Learned estimates of DFT results for real and hypothetical materials (not calculations)

scandium oxyfluoride (ScOF) [Pmmn]
functional: ML-DD-r2SCANH
DD-r²SCANH direct–fundamental gap difference E$_g$,dir − E$_g$: 0.029 eV